Compound; Symmetry; Method; Static dielectric constant
Sc2C3N6; Pm; ML-r²SCAN; 12.3
Au2Bi3Ni4Np3ZrO22; P-1; ML-r²SCAN+U and HSE06; 19.5
PtSm2SrO5; P4/mbm; ML-r²SCAN; 25.0
vimsite (CaB2O6H4); -; ML-r²SCAN and r²SCAN+rVV10; 7.2
SmLaO3; Pnma; ML-r²SCAN; 36.5
NbAlO4; P-42_1m; ML-r²SCANh; 49.6
V3F14; I4/m; ML-r²SCAN; 7.2
ZnInSe2; P3m1; ML-r²SCAN and PBEsol; 12.1
PaIn3Pb2Se6; C2/m; ML-r²SCAN and r²SCAN+rVV10; 47.2
VNiAg2S4; R3m; ML-r²SCANh; 11.3
Bi2CaO4; R-3m; ML-HSE06+D3; 11.9
WMo2Ac2O12; Pbcn; ML-r²SCAN0; 7.4
V2Ca2SrS2O6; R-3; ML-r²SCAN; 12.9
Sr8Y8Cu7Te8PtS16; Cmcm; ML-r²SCAN and r²SCAN+rVV10; 15.9
Ti2Zr4Ra2BaO15; C2/m; ML-r²SCAN; 73
Al2ZnSe2S2; C2; ML-r²SCAN; 7.9